WVSc2O6 (#146) by ML-r2SCAN+U -> Debye characteristic temperature from the first moment of the phonon spectrum 687 K
Ca9Fe8Si14MoO48 (#166) by ML-r2SCAN+U -> Debye characteristic temperature from the first moment of the phonon spectrum 865 K
ErBi2O4I (P4/mmm) by ML-r2SCAN meta-GGA -> Debye characteristic temperature from the first moment of the phonon spectrum 471 K
SrBi2S4 (#62) by ML-r2SCAN+rVV10 -> Debye characteristic temperature from the first moment of the phonon spectrum 289 K
RuSbBi2 (#191) by ML-r2SCAN+rVV10 -> Debye characteristic temperature from the first moment of the phonon spectrum 207 K
AgAsSeO6 (P-31c) by ML-r2SCAN meta-GGA -> Debye characteristic temperature from the first moment of the phonon spectrum 777 K
RhMgSc2O6 (#14) by ML-r2SCAN meta-GGA -> Debye characteristic temperature from the first moment of the phonon spectrum 717 K
ScGeBO5 (P-1) by ML-r2SCAN meta-GGA -> Debye characteristic temperature from the first moment of the phonon spectrum 963 K